# Approximate values from a learned model (not simulated directly)

| Crystal | Functional | Remark | Energy of formation ΔE_f [eV per atom] |
|---|---|---|---|
| a-H11O5Si84 (2.188 g/cc) | ML-r2SCAN+rVV10 | a learned potential made the glass | 0.0 |
| amorphous Si28Ge33Se39 | ML-r2SCAN+rVV10 | a learned potential made the glass | -0.1 |
| a-Zn0.55Zr0.3Sn0.15O1.45 | ML-r2SCAN+rVV10 | a learned potential made the glass | -2.4 |
| C7Co84Ge9 amorphous alloy | ML-DFT-r2SCAN | a learned potential made the glass | 0.2 |